# Output of a DFT surrogate for known or invented materials

[ML-r2SCAN+rVV10] amorphous N (mass density 2.771 g cm⁻³) (remark: a learned potential made the glass): Young's modulus = 273 GPa
[ML-r2SCAN+rVV10] amorphous Al0.5Ti0.5O1.75 (remark: a learned potential made the glass): Young's modulus = 142 GPa
[ML-r2SCAN+rVV10] amorphous As0.39Te0.21Se0.4 (remark: a learned potential made the glass): Young's modulus = 16.3 GPa
[ML-r2SCAN+rVV10] amorphous Ta0.81Sn0.19O2.405 (remark: a learned potential made the glass): Young's modulus = 97 GPa
[ML-r2SCAN+rVV10] amorphous In0.32C0.47H0.21 (mass density 2.037 g cm⁻³) (remark: a learned potential made the glass): Young's modulus = 93 GPa
[ML-r2SCAN meta-GGA] amorphous Mg0.44Y0.08Si0.09B0.39 (remark: a learned potential made the glass; the modulus is about 15% above a fully relaxed glass's): Young's modulus = 78 GPa
[ML-r2SCAN+rVV10] amorphous Si79H9C12 at 1.908 g/cm³ (remark: a learned potential made the glass): Young's modulus = 81 GPa
[ML-r2SCAN+rVV10] amorphous Ge54Se27Te19 (remark: a learned potential made the glass): Young's modulus = 33.4 GPa
[ML-r2SCAN+rVV10] amorphous Sn51As49 oxide (remark: a learned potential made the glass): Young's modulus = 78 GPa
[ML-r2SCAN+rVV10] amorphous Al75Ga25 oxide (remark: a learned potential made the glass): Young's modulus = 150 GPa
[ML-r2SCAN+rVV10] amorphous Si64K36 oxide (remark: a learned potential made the glass): Young's modulus = 38.2 GPa
[ML-r2SCAN+rVV10] amorphous Ge0.27Te0.19Se0.54 (remark: a learned potential made the glass): Young's modulus = 15.6 GPa